Au(111)/1L-ZrSe2 contact by ML-r²SCAN+rVV10 → work of separation without relaxation 0.65 J m-2
Na(110) in contact with TiO2(110) (brookite type) by ML-r²SCAN+rVV10 with HSE06 band edges → φBn 0.19 eV
rhombohedral TaZrBaTlO6 (R3m) by ML-HSE06 → E_f -2.85 eV per atom
orthorhombic Ni5LaP3 (Cmcm), (110)-oriented surface by an ML model of the study of adsorption in HSE06+D4 (starting from r²SCAN's structures) → carbon adsorption energy E_ads at the HSE06-D4 level 2.56 eV
YGa2 on AlN(0001) by ML-r2SCAN → specific interfacial energy 1.71 J m-2
CdSe(000-1) with a TaB overlayer by ML-r2SCAN → specific interfacial energy 1.60 J m-2
monoclinic Ca2RbBr5 (C2) by ML-HSE06 → predicted bandgap 5.66 eV
non-crystalline Hf0.49Si0.31Ta0.2O2.1 by ML-r²SCAN+rVV10 (remark: a learned potential made the glass) → mass density ρm 6.68 g/cm^3
Cmcm BaPdS2(110) on I4/mmm Ba2ZnN2(101) by ML-r²SCAN+rVV10 with HSE06 band edges → Ev(film) - Ev(substrate) -0.51 eV
triclinic ReSr3N4 (P-1) by ML-r2SCAN → bulk modulus B0 75 GPa
Ge0.9375Sn0.0625/In0.4375Ga0.5625As0.4375P0.5625 on GaAs(001) by ML-HSE06 + spin-orbit coupling (remark: this method failed a lab check) → Ec(second layer) - Ec(first layer) 0.06 eV
monoclinic SnScNaO4 (P21/c), T/K = 300 by ML-r2SCAN → isotopically pure lattice thermal conductivity 6.2 W m⁻¹ K⁻¹
non-crystalline Ge18Sb20Te62 by ML-r²SCAN+D3 (remark: a learned potential made the glass) → predicted band gap Eg excluding band-tail states 0.94 eV
tetragonal IrNiYGe2 (I-4m2), (112)-oriented surface by ML-r²SCAN+rVV10 → vacuum work function 4.46 eV
monoclinic Pb4Se2S3 (C2/m), (201)-oriented surface by ML-r2SCAN → vacuum work function 4.84 eV
rhombohedral Pd2Ba3 (R-3) by ML-r2SCAN → bulk modulus B0 23.2 GPa
LaY2In3O9 (P63cm) by ML-r²SCAN, quasi-harmonic to first order → average linear CTE at room temperature (r2SCAN) 6.3 ppm/K
rhombohedral Ti15Ta5B8As4 (R3m) by ML-r2SCAN → shear modulus 120 GPa
tetragonal Ga6Al4Se6S9 (I41/amd), (001)-oriented surface by ML-r2SCAN → E_vac − E_VBM 5.78 eV
monoclinic ZnCa5O6 (C2/m), O_i by ML-r²SCAN with HSE06 band edges (remark: further charges may be stable) → (+1/0) level relative to the valence band maximum 0.87 eV
PbSnO3/CaHfO3 on a (001) KTaO3 substrate by an ML model of a dielectric-dependent hybrid + spin-orbit coupling (remark: this method failed a lab check) → Ev(first layer) - Ev(second layer) 0.83 eV
cubic IrTiLiSi (F-43m) by ML-r2SCAN → hole effective mass 0.91 m_0
cubic germanium (Ge) (Im-3m), isolated Ir solute atom by ML-r2SCAN → impurity solution energy relative to its pure element -0.25 eV
tetragonal Ga8Sc3Zr4Ge (P-4) by ML-r2SCAN → bulk modulus B0 101 GPa
film of largely disordered Cr3Au on a-HfO2 by ML-r2SCAN (remark: a learned potential made the glass) → ideal work of separation with unrelaxed surfaces 2.62 J m-2
non-crystalline Si0.85Zr0.15O2 by ML-r²SCAN with HSE06's shift (remark: a learned potential made the glass; this method failed a lab check) → predicted Tauc band gap 6.13 eV
monoclinic Fe4Y3LaO12 (Pm) by ML-r2SCAN → isotopically pure average lattice thermal conductivity at room temperature (r2SCAN, BTE) 4.6 W m⁻¹ K⁻¹
monolayer Bi2Te3 on ZrSiS by ML-r²SCAN+rVV10 with HSE06 band edges (remark: this method failed a lab check) → φBn -0.26 eV
Ga3SiCN3 (Pm) by ML-HSE06 → ε∞ 5.36
rhombohedral AlGaO3 (R32), F_O, at the chemical potential limit most favorable to the defect by ML-r²SCAN with HSE06 band edges (remark: further charges may be stable) → defect formation energy E^f for a mid-gap Fermi level 0.03 eV
orthorhombic MgPbO3 (Pnma), (111)-oriented surface by ML-RPBE → carbon adsorption energy calculated with the RPBE functional 2.81 eV
cubic Ni4ScLa (F-43m) by ML-r2SCAN → E_f -0.31 eV per atom